compound, functional, remark, result
amorphous As41Al12Sb2Ga45, ML-r2SCAN+D3, a learned potential made the glass, estimated band gap (tail states excluded) 1.76 eV
amorphous Sb50Mg50 oxide, ML-r2SCAN, a learned potential made the glass, estimated band gap (tail states included) 2.87 eV
"Sc2O3–SiO2 glass (57.5 mol% Sc2O3, 42.5 mol% SiO2)", ML-r2SCAN, a learned potential made the glass, estimated band gap (tail states included) 4.21 eV
Ge15Si8Se77 glass (at.%), ML-r2SCAN+D3, a learned potential made the glass, estimated band gap (tail states excluded) 1.83 eV
amorphous La69Ta21Si10 oxide, ML-HSE06, a learned potential made the glass, estimated band gap (tail states included) 5.09 eV
amorphous Ge20As11Se69, ML-HSE06, a learned potential made the glass, estimated band gap (tail states excluded) 2.37 eV
"Al2O3–Ta2O5–SiO2 glass (54.1 mol% Al2O3, 26.1 mol% Ta2O5, 19.8 mol% SiO2)", ML-HSE06, a learned potential made the glass, estimated band gap (tail states included) 5.02 eV
Ti0.61Si0.39O1.38N0.41 glass, ML-r2SCAN, a learned potential made the glass, estimated band gap (tail states included) 2.07 eV
Si0.86Ba0.08Ti0.06O1.08N0.56 glass, ML-HSE06, a learned potential made the glass, estimated band gap (tail states included) 3.34 eV
Sn11Sb7Te52S30 glass (at.%), ML-HSE06, a learned potential made the glass, estimated band gap (tail states excluded) 1.34 eV
Si0.61Al0.39O0.92N0.59 glass, ML-r2SCAN, a learned potential made the glass, estimated band gap (tail states included) 3.54 eV
Ga14Bi10Te9Se67 glass (at.%), ML-HSE06, a learned potential made the glass, estimated band gap (tail states excluded) 1.68 eV
amorphous Ge28Te54Se18, ML-r2SCAN+D3, a learned potential made the glass, estimated band gap (tail states excluded) 1.04 eV
La0.56Si0.39Y0.05O1.28N0.28 glass, ML-r2SCAN, a learned potential made the glass, estimated band gap (tail states included) 3.41 eV
"Y2O3–SiO2–SrO glass (42.9 mol% Y2O3, 51.4 mol% SiO2, 5.7 mol% SrO)", ML-HSE06, a learned potential made the glass, estimated band gap (tail states included) 5.47 eV
"SiO2–Al2O3–TiO2 glass (78.6 mol% SiO2, 15.6 mol% Al2O3, 5.8 mol% TiO2)", ML-r2SCAN, a learned potential made the glass, estimated band gap (tail states included) 3.44 eV
Si0.84Y0.11Ti0.05O1.03N0.61 glass, ML-r2SCAN, a learned potential made the glass, estimated band gap (tail states included) 2.39 eV
amorphous As26Ge9Sb9Te56, ML-HSE06, a learned potential made the glass, estimated band gap (tail states excluded) 1.32 eV
Ge24As11Se65 glass (at.%), ML-HSE06, a learned potential made the glass, estimated band gap (tail states excluded) 2.30 eV
amorphous Ta56Si44 oxide, ML-r2SCAN, a learned potential made the glass, estimated band gap (tail states included) 3.92 eV
amorphous Ge15Ga12Se57S16, ML-r2SCAN+D3, a learned potential made the glass, estimated band gap (tail states excluded) 1.63 eV
amorphous Al26As8S66, ML-r2SCAN+D3, a learned potential made the glass, estimated band gap (tail states excluded) 2.31 eV
amorphous Al50Si50 oxynitride with 13% N, ML-HSE06, a learned potential made the glass, estimated band gap (tail states included) 4.76 eV
Sb42Te58 glass (at.%), ML-r2SCAN+D3, a learned potential made the glass, estimated band gap (tail states excluded) 0.94 eV